Neural-network predictions

| formula | space group | case | functional | remark | result |
|---|---|---|---|---|---|
| IrFe₈Hf₃(11-20) | R3m | - | ML-r²SCAN | - | workfunction 4.0 eV |
| perovskite CoNaF₃ | - | - | ML-r²SCAN+U and HSE06 | - | optical permittivity ε_opt 2.2 |
| CdHgSeS | R3m | Hg-site Nd | ML-r²SCAN+rVV10 with HSE06 band edges | further charges may be stable; 4f levels left out | (+1/0) donor level above the valence band 0.7 eV |
| Sn₂PdSrO₆ | Cmmm | - | ML-r²SCAN+rVV10 | - | mh* 2.7 m₀ |
| CeLuCu2O2Se2 | P4mm | - | ML-r²SCAN | - | effective mass of electrons 0.8 m₀ |
| CsGeSe₄S₄ | P-1 | - | ML-r²SCANh | without LO-TO splitting | highest-frequency Γ mode without LO–TO splitting 441 1/cm |
| LaLiF₄ | I4₁/a | - | ML-r²SCAN | - | low-frequency dielectric constant 9 |
| Ta2Mo4In3N3 | C2/c | - | ML-r²SCAN | - | Drude plasma frequency 3.2 eV |